These calculated values have been blurred a little, so none is exact.

Checked the approximate HSE06 ΔE<sub>m</sub> for 3D migration for Sb<sub>i</sub> diffusion in germanium (1+ charge state) and got about 0.84 eV.
The entry for the (O<sub>i</sub> + V<sub>Si</sub>) complex in elemental silicon records the approximate HSE06 E<sub>CBM</sub> - E(+/0) as about 0.92 eV.
The ΔE<sub>c</sub> (Hg<sub>0.3125</sub>Zn<sub>0.6875</sub>Se relative to ZnSe<sub>0.9375</sub>Te<sub>0.0625</sub>) for the ZnSe<sub>0.9375</sub>Te<sub>0.0625</sub>–Hg<sub>0.3125</sub>Zn<sub>0.6875</sub>Se heterointerface grown on ZnSe<sub>0.9375</sub>Te<sub>0.0625</sub>(001), according to approximate HSE06 + SOC, is about -0.5 eV.
With approximate HSE06, the binding energy (neutral pair from neutral constituents, isolated defects minus complex) for the (Sn<sub>Si</sub> + F<sub>O</sub>) complex in alpha-quartz silicon dioxide (remark: the host may rearrange around F_O(0)) is about 2.27 eV.
Question: For the (H<sub>i</sub> + N<sub>O</sub>) complex in monoclinic hafnium dioxide (P2<sub>1</sub>/c, monoclinic), what is the E(2+/0) - E<sub>VBM</sub> in approximate r2SCAN? Answer: about 0.44 eV.
Result for the (V<sub>O</sub> + F<sub>O</sub>) complex in magnesia, approximate HSE06 level, E<sub>CBM</sub> - E(2+/+): 3.58 eV.
Applied to Se migration by the vacancy mechanism in InP (F-43m, zinc-blende, on P's site, paired with a vacancy of P, charge +2) (remark: The guest and the vacancy have formal charges of one sign, so they may repel, and be kept together only by the definition), approximate r2SCAN gives the energy of the highest-lying transition state in which the impurity atom moves as about 2.36 eV.
When the (F<sub>O</sub> + Al<sub>Hf</sub>) complex in monoclinic hafnium dioxide (P2<sub>1</sub>/c, monoclinic) is treated with approximate r2SCAN, the energy of the lowest-lying structure found with net charge 0 and pair distance 4.98 Å, referenced to the closest pair is 0.5 eV.
Within approximate r2SCAN, the E(+/0) - E<sub>VBM</sub> for the (W<sub>Hf</sub> + Si<sub>Hf</sub>) complex in monoclinic ordered Hf<sub>0.5</sub>Zr<sub>0.5</sub>O<sub>2</sub> (Pc, monoclinic, atomically ordered alloy) comes to about 3.1 eV.
Note on Bi2Te2Se on WSe2: ΔE<sub>c</sub> (Bi<sub>2</sub>Te<sub>2</sub>Se relative to WSe<sub>2</sub>) with approximate r2SCAN+rVV10 with HSE06 band edges is about -1.20 eV.
The approximate HSE06 value of the binding energy (C<sub>Si</sub><sup>×</sup> + O<sub>i</sub>′′ ⇌ (C<sub>Si</sub>-O<sub>i</sub>)′′, isolated defects minus complex) for C on Si's site next to interstitial O in β-Si3N4 (P63/m) (remark: C_Si–O_i can rearrange into a lower defect; the host may rearrange around O_i(-2)) is about 1.2 eV.
In the approximate HSE06 (VASP, unrelaxed) description of a-Ti<sub>0.50</sub>(Si,Ge)0.50/Si<sub>0.5</sub>Ge<sub>0.5</sub> (contact sample 6, dopant: Sb on Ge, plane 4, site 3, NN: 1 Ge, 3 Si), the impurity segregation energy from the bulk is -0.52 eV.
